A fitted model's guesses for materials that may not exist:

With ML-DFT-r2SCAN, we obtain for a neutral Lu vacancy in LuTaO4 (P2/c) (Lu-rich) a unrelaxed formation energy of 17.3 eV.
Calculations on AlTaSc (P4/nmm, no. 129) with ML-DFT-r2SCAN yield an interband ε2 (2 eV) of 19.3.
With ML-r2SCAN+U, we obtain for V3Mg2CuO8 (P-3, no. 147) a vibrational free energy (200 K) of 60.6 meV/atom.
Calculations on InCd2LiS4 (I-42m, no. 121) with ML-DFT-r2SCAN yield a predicted gap slope with log volume of -2.49 eV.
Calculations on Pd2CrCo3 (R3m, no. 160) with ML-DFT-r2SCAN yield a density of 9.6 g/cm³.
Calculations on Al3Y15Sr5Si2 (I4/m, no. 87) with ML-DFT-r2SCAN yield a colour CIELAB (L*) of 76.0.
With ML-r2SCAN+rVV10, we obtain for a P63/mmc PdTe(0001)/P-3m1 Ta2C(01-11) stack a shortest distance across of 2.22 Å.
With ML-DFT-r2SCAN, we obtain for GaBeF5 (C2/c, no. 15) a transverse sound speed of 3.36 km/s.